Surrogate-model predictions

When Cu on Si's site next to Nb on Si's site in alpha-quartz SiO2 (P3221) is calculated with ML-predicted HSE06 (remark: shallow levels aren't counted), the (2−/3−) level relative to the valence band maximum is 6.95 eV.
We ran ML-predicted HSE06 on Al on Zr's site next to As on Zr's site in monoclinic ZrO2 (P21/c) (remark: shallow levels aren't counted) and found that its (2−/4−) level relative to the valence band maximum is 4.71 eV.
We ran ML-predicted HSE06 on C at an interstitial site neighboring Si-site Mg (C_{i}–Mg_{Si}) in beta-silicon nitride (remark: shallow levels aren't counted) and found that its (+/0) level relative to the valence band maximum is 0.77 eV.
When Lu on Hf's site next to a vacancy of Hf in monoclinic HfO2 (P21/c) is calculated with ML-estimated HSE06 (remark: shallow levels aren't counted), the (3−/5−) level relative to the valence band maximum is 2.39 eV.
When Na on Cu's site next to interstitial Co in Cu2O (Pn-3m) is calculated with ML-HSE06 (remark: shallow levels aren't counted), the (2+/+) level relative to the valence band maximum is 0.48 eV.
We ran ML-HSE06 on Sn-site Ti neighboring Sn-site Ca (TiSn–CaSn) in tetragonal rutile tin dioxide (remark: shallow levels aren't counted) and found that its (−/2−) level relative to the valence band maximum is 1.52 eV.
We ran estimated HSE06 on W-site La neighboring W-site In (LaW–InW) in 2H-tungsten diselenide (remark: shallow levels aren't counted) and found that its (0/−) level relative to the valence band maximum is 0.39 eV.
When Cl at an interstitial site neighboring a N substitutional (Cl_{i}–N_{C}) in diamond (carbon) is calculated with ML-predicted HSE06 (remark: shallow levels aren't counted), the (0/−) level relative to the valence band maximum is 5.1 eV.
We ran ML-HSE06 on F at an interstitial site neighboring In-site Sc (F_{i}–Sc_{In}) in c-indium oxide (remark: shallow levels aren't counted) and found that its (0/−) level relative to the valence band maximum is 1.12 eV.
When an O vacancy neighboring Al-site Li (VO–LiAl) in α-alumina is calculated with ML-estimated HSE06 (remark: shallow levels aren't counted), the (−/2−) level relative to the valence band maximum is 5.27 eV.
When As-site Te neighboring Ga-site Li (TeAs–LiGa) in ZB gallium arsenide is calculated with surrogate HSE06 (remark: shallow levels aren't counted), the (0/−) level relative to the valence band maximum is 0.07 eV.
We ran ML-HSE06 on Mn on Ge's site next to interstitial H in zinc-blende SiGe (F-43m) (an ordered alloy) (remark: shallow levels aren't counted) and found that its (+/0) level relative to the valence band maximum is 0.23 eV.
We ran estimated HSE06 on O-site Cl neighboring O-site Cl (ClO–ClO) in α-quartz germanium dioxide (P3_121) (remark: shallow levels aren't counted) and found that its (2+/+) level relative to the valence band maximum is 4.36 eV.
When interstitial Be next to interstitial Ni in diamond cubic Si (Fd-3m) is calculated with surrogate HSE06 (remark: shallow levels aren't counted), the (2+/0) level relative to the valence band maximum is 0.41 eV.
When La-site Sn neighboring La-site Ag (SnLa–AgLa) in hexagonal lanthanum oxide is calculated with surrogate HSE06 (remark: shallow levels aren't counted), the (0/−) level relative to the valence band maximum is 1.21 eV.
We ran surrogate HSE06 on Ga on Si's site next to interstitial vanadium (V, which isn't a vacancy) in 4H-SiC (P63mc) (remark: shallow levels aren't counted) and found that its (+/0) level relative to the valence band maximum is 1.97 eV.
We ran ML-HSE06 on O at an interstitial site neighboring Mn at an interstitial site (O_{i}–Mn_{i}) in wurtzite aluminum nitride (P6_3mc) (remark: shallow levels aren't counted) and found that its (0/−) level relative to the valence band maximum is 3.34 eV.
When K at an interstitial site neighboring an O vacancy (K_{i}–V_{O}) in MgO (magnesium oxide) (Fm-3m) is calculated with surrogate HSE06 (remark: shallow levels aren't counted), the (2+/+) level relative to the valence band maximum is 2.95 eV.
We ran ML-estimated HSE06 on an O vacancy neighboring Ti-site Zn (VO–ZnTi) in anatase (titanium dioxide) (remark: shallow levels aren't counted) and found that its (2+/0) level relative to the valence band maximum is 1.02 eV.
We ran estimated HSE06 on B-site Sr neighboring As-site Cl (SrB–ClAs) in cubic boron arsenide (F-43m) (remark: shallow levels aren't counted) and found that its (2+/+) level relative to the valence band maximum is 0.05 eV.
We ran surrogate HSE06 on interstitial Co next to interstitial K in zinc-blende ZnS (F-43m) (remark: shallow levels aren't counted) and found that its (2+/0) level relative to the valence band maximum is 2.6 eV.
When In-site W neighboring In-site Li (WIn–LiIn) in InGaZnO4 (IGZO) (P2/m) (an ordered alloy) is calculated with estimated HSE06 (remark: shallow levels aren't counted), the (+/0) level relative to the valence band maximum is 2.75 eV.
We ran surrogate HSE06 on Zr-site La neighboring Hf-site Ba (LaZr–BaHf) in ordered Hf0.5Zr0.5O2 (Pc) (an ordered alloy) (remark: shallow levels aren't counted) and found that its (+/0) level relative to the valence band maximum is 0.64 eV.
We ran surrogate HSE06 on Be at an interstitial site neighboring Sr-site Al (Be_{i}–Al_{Sr}) in antiferrodistortive strontium titanate (remark: shallow levels aren't counted) and found that its (3+/2+) level relative to the valence band maximum is 3.33 eV.